Values estimated by a neural network (not simulated directly).

RhIr4 in R-3m, (0001) surface | ML-BEEF-vdW, on RPBE's structures | energy of adsorption E_ad of oxygen at the BEEF-vdW level 0.7 eV
zircon-type terbium chromate(V), (103) surface plane | ML-RPBE | DFT-RPBE adsorption energy E_ads of O 1.5 eV
Ta7N8 in P-1, (001) surface | an ML model of the study of adsorption in HSE06 (starting from r2SCAN's structures) | HSE06-calculated sulfur adsorption energy ΔE_S -1.6 eV
TiNi4Cd in F-43m, (100) surface | an ML model of the study of adsorption in HSE06 (starting from r2SCAN's structures) | HSE06-calculated hydrogen adsorption energy ΔE_H -0.8 eV
Na₃CeI₆(201̄) surface in C2, #5 | an ML model of the study of adsorption in HSE06 (starting from r2SCAN's structures) | HSE06-calculated hydrogen adsorption energy ΔE_H 0.7 eV
Ti3TcIr2 in P4/mmm, (001) surface | ML-RPBE | DFT-RPBE adsorption energy E_ads of H -0.6 eV
Hf₂ZrAl₆(011) surface in Cmcm, #63 | ML-BEEF-vdW, on RPBE's structures | ΔE_OH* (BEEF-vdW) -1.5 eV
SnIr₂S₆(001) surface in Pmma, #51 | an ML model of the study of adsorption in HSE06+D4 (starting from r2SCAN's structures) | energy of adsorption of CO from the D4-corrected HSE06 hybrid functional -0.7 eV